About these data: all values are estimated by a machine-learned model of the named method and are neither calculated nor measured. Some random noise has been added.

The estimated r²SCAN functional places the interface segregation energy for P at a site normally held by Ge where zirconium digermanide meets germanium (100) (remark: an idealized interface) at -1.1 eV.
With the estimated r²SCAN functional, the best-site segregation energy for the Ag interstitial at the interface of Yb3Ge5 on silicon (111) (remark: an idealized interface) works out to about -0.25 eV.
For the F_i defect in the interfacial region of Mo3Ge/silicon (111) (remark: an idealized interface), the segregation energy (final minus initial energy as the dopant leaves the semiconductor interior for the best interface site) at the estimated r²SCAN level of theory is -1.4 eV.
In the estimated HSE06 description of a vacancy of O next to Ru on Zr's site in monoclinic ZrO2 (P21/c), the complex binding energy (energy cost of separating the pair) for neutral pair from neutral constituents is 3.33 eV.
Next is the Ni3Ge/silicon (111) interface with Ta at an interstitial site (remark: an idealized interface), where estimated r²SCAN puts the segregation energy (dopant energy at the best interface site minus that inside the semiconductor) at -2.00 eV.
At the estimated HSE06 level, the Eb for neutral pair from neutral constituents (positive means attraction) for S_i-Al_i in sinoite (disilicon dinitride oxide) is 4.67 eV.
For Cu on C's site next to interstitial Zn in C (Fd-3m), estimated HSE06 gives the binding energy (positive if they attract) (between neutral defects) as about 5.66 eV.
As for an extra Zr atom between lattice sites at the junction of molybdenum and silicon (111) (remark: an idealized interface), the bulk-to-interface transfer energy (dopant energy at the best interface site minus that in the semiconductor) with estimated r²SCAN comes out at -2.2 eV.
If estimated r²SCAN is used for Al at an interstitial site where zirconium monogermanide (FeB type) meets germanium (110) (remark: an idealized interface), the resulting solute segregation energy (energy with the dopant at its preferred interface site less that with it in the semiconductor) is -2.3 eV.
For Sb on Si's site next to interstitial Pd in zinc-blende SiGe (F-43m, an ordered alloy), estimated HSE06 gives the binding energy (positive if they attract) (between neutral defects) as about 0.1 eV.
The estimated HSE06 prediction for the interstitial trapping energy (energy before capture minus energy after, neutral charge states throughout) of the defect in elemental silicon-I made by adding Li at an interstitial site to a single P4V defect is about 2.56 eV.
The estimated r²SCAN value of the segregation energy (best interface site versus semiconductor bulk, negative values favour pile-up) for a single Co interstitial at the interface between YZn and silicon (110) (remark: an idealized interface) is -2.55 eV.
The estimated r2SCAN+rVV10 value of the relaxed work of separation (impurity left on the energetically preferred surface) for the interface between tin (100) and tungsten disilicide (001) containing 3.9 H atoms per square nanometre (remark: this method has passed no lab check, and failed one on pairs that react) is about 1.7 J m-2.
The estimated r²SCAN value of the segregation energy for yttrium dodecaboride on silicon (110) with Al at a site normally held by Si at the interface (remark: an idealized interface) is -0.1 eV.
For reference, the estimated r2SCAN+rVV10 relaxed interfacial work of separation for yttrium oxide (110) covered first with H at 0.14 monolayer coverage and then with copper (111) (remark: this method failed a lab check: a work of adhesion's change between two substrates) is about 1.25 J m-2.
